Rough figures, taken from calculations and perturbed at random

[approximate r2SCAN meta-GGA] O3 Sc2 in Ia-3, v_Sc-mediated Mg_Sc diffusion, bixbyite, 4- charge state (remark: The guest and the vacancy have formal charges of one sign, so they may repel, and be kept together only by the definition): migration barrier (in all three dimensions) = 2.07 eV
[approximate r2SCAN meta-GGA] As1 Ga1 in F-43m, diffusion of interstitial Ru, zinc-blende, 2+ charge state (remark: At the highest saddle the closed shell isn't the lowest electronic state; If the spin changes on the way, to 2 unpaired electrons, the barrier in r2SCAN in the smaller cell could be as low as 1.29 eV; If the spin changes on the way, to 4 unpaired electrons, the barrier in r2SCAN in the smaller cell could be as low as 1.36 eV): migration barrier (in all three dimensions) = 1.64 eV
[approximate HSE06 hybrid DFT] SiC in P63mc, Ga migration by the vacancy mechanism, 4H, on Si's site, paired with a vacancy of Si, charge -2, unpaired electrons: 3 (remark: The lowest form has the vacancy as far from the guest as the definition allows, so they may repel, and be kept together only by the definition; At the lowest form or the saddle a carrier is only weakly bound, and spreads over much of the supercell; If the spin changes on the way, to 1 unpaired electrons, the barrier in r2SCAN could be as low as 3.64 eV; If the spin changes on the way, to 1 unpaired electrons, the barrier in HSE06 could be as low as 3.52 eV): migration barrier (within the (0 0 1) plane) = 3.53 eV
[approximate r2SCAN meta-GGA] S1 Zn1 in F-43m, diffusion of interstitial Mn, zinc-blende, 2+ charge state, unpaired electrons: 5: migration barrier (in all three dimensions) = 0.31 eV
[approximate r2SCAN meta-GGA] Al in Fm-3m, vacancy-mediated vanadium diffusion on the Al sublattice, fcc: migration barrier (in all three dimensions) = 1.6 eV
[approximate HSE06 hybrid DFT] Si in Fd-3m, diffusion of interstitial Ag, diamond-cubic, 1+ charge state: migration barrier (in all three dimensions) = 0.35 eV
[approximate HSE06 hybrid DFT] Si3N4 in P63/m, Au migration by the interstitial mechanism, β-phase, charge +1: migration barrier (along [0 0 1]) = 0.02 eV
[approximate HSE06 hybrid DFT] Ga2 O3 in C2/m, diffusion of interstitial Li, β-phase, 1+ charge state: migration barrier (along [0 1 0]) = 0.44 eV